Task: estimate the ML-r²SCAN+U result for BaTeF5 (P2_12_12_1).
Answer: estimated least direct gap 3.9 eV

Q: What does ML-r²SCAN give for ZnIr2PdRh2 (Cm)?
A: The absorption of a small sphere in water (700 to 1350 nm) is 2.1 μm²/μm³.

Q: What does ML-r²SCAN+U give for SrBiMn2O6 (Cm)?
A: The log moment slope with log volume is 0.4.

Task: estimate the ML-r²SCAN+U result for Cu2MnMg2(AsO4)3 (C2/c).
Answer: distance to the next valence band of its spin 0.00 eV

Q: What does ML-r²SCAN+rVV10 give for SrHfGa6Sb4 (P-31m)?
A: The least unscreened plasma energy over polarisations is 1.5 eV.

Task: estimate the ML-r²SCAN result for Ag2AuZn8 (P-3).
Answer: reflectance (dip in reflectance) 70 %

Task: estimate the ML-r²SCAN result for CaZn3Ge2 (P6_3/mmc).
Answer: mean interband ε2 from 800 to 2500 nm 16

Task: estimate the ML-r²SCAN result for Ca3Ag4Ga2 (C2/m).
Answer: states at the Fermi level 0.51 per eV per atom